Within ML-DFT-r2SCAN, the (11-22) face of hexagonal AgAu4Zn [No. 187] is found to have an electron work function of 4.78 eV.

The (001) face of tetragonal CdMn2Al [No. 123] was studied in ML-DFT-r2SCAN, where its electron work function equals 3.89 eV.